Estimated by a model fitted to DFT

Formula  Method  Remark  Interfacial work of separation [J/m2]
Y (0001) on a GaN (11−20) substrate  surrogate r2SCAN+rVV10  this method failed its lab check  2.86
hexagonal Cd (10-11)/tetragonal FePd (101)  surrogate r2SCAN+rVV10  -  2.46
Pm-3n V3Sb(111) on R-3m Y2C(0001)  surrogate r2SCAN+rVV10  -  2.49
CuZn(110) on CaWO4(112) (scheelite structure)  surrogate r2SCAN+rVV10  this method failed a lab check: a work of adhesion's change between two substrates  0.55
TaN (10-10) (P-6m2)/tetragonal Ag4SiO4 (101)  surrogate r2SCAN+rVV10  this method failed a lab check: work of separation  1.33
Re (0001) on a TaSi2 (0001) substrate  surrogate r2SCAN+rVV10  this method has passed no lab check, and failed one on pairs that react  4.68
orthorhombic Ni3B (001)/tetragonal MgF2 (110)  surrogate r2SCAN+rVV10  this method failed a lab check: work of separation  0.77
R-3m AgScO2(01-12) on R-3m Sr2NI(10-11)  surrogate r2SCAN+rVV10  -  0.61
hexagonal Hf2S (0001)/orthorhombic Y3Ge5 (010)  surrogate r2SCAN+rVV10  -  2.85
cubic TmAu (100)/ZrSi2-type HfGe2 (010)  surrogate r2SCAN+rVV10  -  3.11
tetragonal Nb4N5 (001)/trigonal CaIr2P2 (10-10)  surrogate r2SCAN+rVV10  this method failed a lab check: work of separation  1.9
Ir (111) on a TiAl-terminated Ti3AlN (001) substrate  surrogate r2SCAN+rVV10  this method has passed no lab check, and failed one on pairs that react  5.02
P63/mmc Hf3Al3C5(0001) on P-3m1 Ag2BaS2(0001)  surrogate r2SCAN+rVV10  this method failed a lab check: work of separation  1.48
tetragonal TiGa3 (112)/perovskite YScO3 (100)  surrogate r2SCAN+rVV10  this method failed a lab check: work of separation  1.49
fcc Pb (110)/monoclinic TaTe2 (20-1)  surrogate r2SCAN+rVV10  -  0.62
Pnma NiGe(001) on P4/nmm Ba2OTe(001)  surrogate r2SCAN+rVV10  this method failed a lab check: work of separation  0.61
L12 ThRh3 (111)/fcc Cu (110)  surrogate r2SCAN+rVV10  -  3.45
NaCl-type NdSb (100)/cubic YbHg (100)  surrogate r2SCAN+rVV10  -  1.41
cubic PrB6 (111)/tetragonal YPO4 (110)  surrogate r2SCAN+rVV10  this method failed a lab check: work of separation  0.98
Pm-3m NbRh3(111) on P63/mmc InSe(0001)  surrogate r2SCAN+rVV10  this method failed a lab check: work of separation  1.26
monoclinic HfTe3 (001)/cubic BaMoO3 (100)  surrogate r2SCAN+rVV10  -  1.18
L10 MnPt (001)/tetragonal Mn2Au (001)  surrogate r2SCAN+rVV10  -  3.19
rhombohedral CaCN2 (01-12)/α-B6O (0001)  surrogate r2SCAN+rVV10  -  1.3
hexagonal Ti (0001)/trigonal HfTe2 (0001)  surrogate r2SCAN+rVV10  -  1.74